Estimated by a model fitted to DFT

ML-r2SCAN+rVV10 gives P-3m1 TiS2(0001) on P-3m1 SnSe2(0001) a work of separation (WoS) of 0.28 J/m^2.
ML-r2SCAN+rVV10 gives Pnma P2O5(100) on P3121 Se(10-10) a work of separation (WoS) of 0.15 J/m^2.
ML-r2SCAN+rVV10 predicts that WSi2 (110) [I4/mmm] grown on Ti3B4 (001) [Immm] has a work of separation (WoS) of 3.78 J/m^2.
ML-r2SCAN+rVV10 predicts that Mo2C (101) [Pbcn] grown on Gd2BiO2 (101) [I4/mmm] has a work of separation (WoS) of 2.42 J/m^2.